Task: estimate the ML-r2SCAN with HSE06's shift result for amorphous Co79P13Zr8 oxide (remark: a learned potential made the glass; this method failed a lab check).
Answer: predicted E_g (Tauc) 4.0 eV

Q: What does ML-r2SCAN with HSE06's shift give for a-Al₀.₅₁Hf₀.₄₂La₀.₀₇Ox (remark: a learned potential made the glass; this method failed a lab check)?
A: The predicted E_g (Tauc) is 5.8 eV.

Q: What does ML-r2SCAN with HSE06's shift give for a-Al₀.₇₉Y₀.₁₄Ti₀.₀₇Ox (remark: a learned potential made the glass; this method failed a lab check)?
A: The predicted E_g (Tauc) is 4.5 eV.

Q: What does ML-r2SCAN with HSE06's shift give for a-SiHfOx (Si:Hf = 69:31) (remark: a learned potential made the glass; this method failed a lab check)?
A: The predicted E_g (Tauc) is 6.3 eV.

Task: estimate the ML-r2SCAN with HSE06's shift result for a-Ge₀.₄₁Ga₀.₂₇In₀.₂₄Zn₀.₀₈Ox (remark: a learned potential made the glass; this method failed a lab check).
Answer: predicted E_g (Tauc) 3.1 eV

Task: estimate the ML-r2SCAN with HSE06's shift result for amorphous Al9Te91 (remark: a learned potential made the glass; this method failed a lab check).
Answer: predicted E_g (Tauc) 0.6 eV

Q: What does ML-r2SCAN with HSE06's shift give for a-Sn₀.₄₉Zn₀.₃₇Hf₀.₁₄Ox (remark: a learned potential made the glass; this method failed a lab check)?
A: The predicted E_g (Tauc) is 2.7 eV.

Q: What does ML-r2SCAN with HSE06's shift give for a-Hf₀.₇₇Al₀.₂₃Ox (remark: a learned potential made the glass; this method failed a lab check)?
A: The predicted E_g (Tauc) is 5.6 eV.

Q: What does ML-r2SCAN with HSE06's shift give for amorphous Hf58Cu35Al7 oxide (remark: a learned potential made the glass; this method failed a lab check)?
A: The predicted E_g (Tauc) is 4.2 eV.

Task: estimate the ML-r2SCAN with HSE06's shift result for a-In₀.₄₆Si₀.₃₂W₀.₂₂Ox (remark: a learned potential made the glass; this method failed a lab check).
Answer: predicted E_g (Tauc) 4.1 eV

Task: estimate the ML-r2SCAN with HSE06's shift result for amorphous silicon barium oxynitride (Si₀.₈₉Ba₀.₁₁O₁.₅₉₄N₀.₁₉₇) (remark: a learned potential made the glass; this method failed a lab check).
Answer: predicted E_g (Tauc) 5.9 eV

Task: estimate the ML-r2SCAN with HSE06's shift result for a-Si₀.₄₉Nb₀.₂₆Y₀.₂₅Ox (remark: a learned potential made the glass; this method failed a lab check).
Answer: predicted E_g (Tauc) 4.7 eV

Task: estimate the ML-r2SCAN with HSE06's shift result for a-S₀.₅₄As₀.₄₆ (remark: a learned potential made the glass; this method failed a lab check).
Answer: predicted E_g (Tauc) 1.9 eV

Task: estimate the ML-r2SCAN with HSE06's shift result for a-Se₀.₃₃Ge₀.₂₈S₀.₂₇Sn₀.₁₂ (remark: a learned potential made the glass; this method failed a lab check).
Answer: predicted E_g (Tauc) 1.4 eV

Q: What does ML-r2SCAN with HSE06's shift give for amorphous yttrium lanthanum oxide (La/(Y+La) = 0.11) (remark: a learned potential made the glass; this method failed a lab check)?
A: The predicted E_g (Tauc) is 5.2 eV.

Task: estimate the ML-r2SCAN with HSE06's shift result for a-Te₀.₅₆S₀.₃Ge₀.₁₄ (remark: a learned potential made the glass; this method failed a lab check).
Answer: predicted E_g (Tauc) 0.8 eV

Task: estimate the ML-r2SCAN with HSE06's shift result for amorphous aluminum silicon boron oxynitride (Al₀.₄₈Si₀.₃₈B₀.₁₄O₁.₂₇₁N₀.₂₇₉) (remark: a learned potential made the glass; this method failed a lab check).
Answer: predicted E_g (Tauc) 5.7 eV

Q: What does ML-r2SCAN with HSE06's shift give for a-Ta₀.₆₂Hf₀.₁₇Ti₀.₁₁Zr₀.₁Ox (remark: a learned potential made the glass; this method failed a lab check)?
A: The predicted E_g (Tauc) is 4.5 eV.

Task: estimate the ML-r2SCAN with HSE06's shift result for a-Ta₀.₄₈Ba₀.₃₁Si₀.₂₁Ox (remark: a learned potential made the glass; this method failed a lab check).
Answer: predicted E_g (Tauc) 5.1 eV

Task: estimate the ML-r2SCAN with HSE06's shift result for amorphous Sb59Ag5Ge25Te11 (remark: a learned potential made the glass; this method failed a lab check).
Answer: predicted E_g (Tauc) 0.3 eV

Q: What does ML-r2SCAN with HSE06's shift give for amorphous silicon strontium oxynitride (Si₀.₉₂Sr₀.₀₈O₁.₃₄₉N₀.₃₈₁) (remark: a learned potential made the glass; this method failed a lab check)?
A: The predicted E_g (Tauc) is 5.6 eV.

Task: estimate the ML-r2SCAN with HSE06's shift result for a-W₀.₃₉Sr₀.₃₄Si₀.₂₇Ox (remark: a learned potential made the glass; this method failed a lab check).
Answer: predicted E_g (Tauc) 4.6 eV

Q: What does ML-r2SCAN with HSE06's shift give for amorphous silicon aluminum boron oxynitride (Si₀.₅₅Al₀.₃₄B₀.₁₁O₁.₀₂₁N₀.₅₀₃) (remark: a learned potential made the glass; this method failed a lab check)?
A: The predicted E_g (Tauc) is 5.4 eV.

Q: What does ML-r2SCAN with HSE06's shift give for amorphous Hf38Co30Ni26Si6 oxide (remark: a learned potential made the glass; this method failed a lab check)?
A: The predicted E_g (Tauc) is 4.2 eV.

Q: What does ML-r2SCAN with HSE06's shift give for amorphous Ir51Ta21Ge22Zn6 oxide (remark: a learned potential made the glass; this method failed a lab check)?
A: The predicted E_g (Tauc) is 4.0 eV.

Q: What does ML-r2SCAN with HSE06's shift give for a-Ta₀.₆₃Ti₀.₃₃Sc₀.₀₄Ox (remark: a learned potential made the glass; this method failed a lab check)?
A: The predicted E_g (Tauc) is 4.3 eV.

Q: What does ML-r2SCAN with HSE06's shift give for amorphous Se59Y29Hf12 oxide (remark: a learned potential made the glass; this method failed a lab check)?
A: The predicted E_g (Tauc) is 4.8 eV.

Q: What does ML-r2SCAN with HSE06's shift give for amorphous silver-indium alloy (75 at.% Ag and 25 at.% In) (remark: a learned potential made the glass; this method failed a lab check)?
A: The predicted E_g (Tauc) is 1.9 eV.

Q: What does ML-r2SCAN with HSE06's shift give for amorphous As23Se58S14Hf5 (remark: a learned potential made the glass; this method failed a lab check)?
A: The predicted E_g (Tauc) is 1.6 eV.

Q: What does ML-r2SCAN with HSE06's shift give for a-Mg₀.₃₈B₀.₃₃P₀.₂₅Ba₀.₀₄Ox (remark: a learned potential made the glass; this method failed a lab check)?
A: The predicted E_g (Tauc) is 7.0 eV.

Q: What does ML-r2SCAN with HSE06's shift give for amorphous Y52Hf48 oxynitride with 81% N (remark: a learned potential made the glass; this method failed a lab check)?
A: The predicted E_g (Tauc) is 2.8 eV.

Task: estimate the ML-r2SCAN with HSE06's shift result for a-As₀.₆₄Ge₀.₂₆Te₀.₁ (remark: a learned potential made the glass; this method failed a lab check).
Answer: predicted E_g (Tauc) 0.6 eV